Estimated by a model fitted to DFT

wurtzite AlN, carbon in place of one aluminum atom paired with a Na_Al substitution
functional: ML-predicted HSE06
binding energy at E_F = the valence band's top: 0.96 eV

zinc-blende GaAs, Hf_Ga-N_As complex
functional: ML-estimated HSE06
pair binding energy (Hf_Ga(+1) + N_As(0) + 2 e⁻ → Hf_Ga–N_As(-1)): 0.56 eV

hexagonal La2O3, single C atom replacing La with N substituting for O as its nearest neighbour
functional: ML-predicted HSE06
fixed-charge binding energy for C_La(+1) + N_O(-1) → C_La–N_O(0): 1.16 eV

4H-SiC, Au on the C sublattice directly beside O occupying one C site
functional: ML-HSE06
binding energy at E_F = mid-gap: 1.84 eV

In0.5Ga0.5As, with In and Ga in alternate (001) planes (the real alloy is mostly random), nearest-neighbor pair of a nickel interstitial and an yttrium atom occupying a gallium site
functional: ML-predicted HSE06
binding energy, neutral complex from neutral partners: 0.16 eV

c-silicon, defect pair of a vanadium interstitial defect and a native silicon interstitial
functional: surrogate HSE
binding energy (Si(i)^-1 + vanadium(i)^0 -> (Si(i)-vanadium(i))^-1, positive = bound): 2.45 eV

θ-Al2O3 in C2/m, first-neighbour pair formed by substitutional Ga on the Al site and La occupying one Al site
functional: ML-estimated HSE06
Fermi-level-dependent binding energy at the conduction band's bottom: 0.03 eV

diamond, interstitial Co atom as a nearest neighbour of S occupying one C site
functional: estimated HSE06
binding energy (positive if they attract) (S_C(0) + Co_i(-1) → S_C–Co_i(-1)): 2.73 eV

wurtzite GaN, F-on-N substitution paired with S substituting for N at nearest-neighbour distance
functional: surrogate HSE06
association energy for F_N(+2) + S_N(+1) → F_N–S_N(+3): -0.79 eV

ferroelectric orthorhombic HfO2, Hf vacancy and a single N atom replacing O on neighbouring sites
functional: surrogate HSE06
equilibrium binding energy at the host's own trapped hole's level: 4.01 eV

tetragonal SrTiO3 in I4/mcm, substitutional Ga on the Sr sublattice paired with a vacancy on the O site
functional: estimated HSE06
binding energy (positive if they attract) (Ga_Sr(+1) + v_O(+2) → Ga_Sr–v_O(+3)): 0.21 eV

HfZrO4 in Pc, Ti at a Hf site paired with a N_i interstitial, an ordered alloy
functional: ML-estimated HSE06
binding energy (positive if they attract) (Fermi level at mid-gap): 0.36 eV

rutile GeO2 in P42/mnm, substitutional Y on the Ge site paired with Si at a site normally held by O at nearest-neighbour distance
functional: ML-HSE06
pair binding energy (Si_O(+1) + Y_Ge(-1) → Si_O–Y_Ge(0)): 1.05 eV

germanium, F at a site normally held by Ge paired with an interstitial Be atom at nearest-neighbour distance
functional: estimated HSE06
energy lowering upon pairing, F_Ge(-1) + Be_i(0) → F_Ge–Be_i(-1): 2.17 eV

cubic Y2O3 in Ia-3, H_i defect paired with Sb substituting for Y at nearest-neighbour distance
functional: ML-predicted HSE06
binding energy (positive if they attract) (Sb_Y(-2) + H_i(-1) → Sb_Y–H_i(-3)): -0.08 eV

HfSiO4 in I41/amd, nearest-neighbour pair of a single Si vacancy and the Na-on-Hf substitution
functional: ML-predicted HSE06
binding energy at E_F = the conduction band's bottom: -2.6 eV